In place of calculations or measurements, all entries below give a machine-learned model's estimate of what the named method would yield. Some random noise has been added.

The work of separation for Co(0001) in contact with wolframite-type MgWO4(010) across an interface containing S at 0.31 monolayer coverage (remark: this method failed a lab check: a work of adhesion's change between two substrates), according to ML-predicted r2SCAN+rVV10, is 0.3 J/m².
Property: work of separation (relaxed, with the impurity staying on whichever surface gives the lower energy); system: a film of Sb(0001) on Al2O3(0001) (corundum structure) with F impurities at 9.5e14 cm⁻² at the interface (remark: not checked against measurements); ML-predicted r2SCAN value: 1.1 J/m².
Our ML-predicted r2SCAN estimate of the segregation energy for interstitial O at the plane of contact between Pt5Ga3 (relaxed from COD 1523253) and Si(001) (remark: an idealized interface) is -0.6 eV.
At the ML-predicted HSE06 level, the neutral-pair binding energy (positive when the pair is more stable than its separate neutral parts) for the first-neighbour pair formed by a single Te atom replacing S and the As-on-S substitution in ZnS (F-43m) is 0.6 eV.
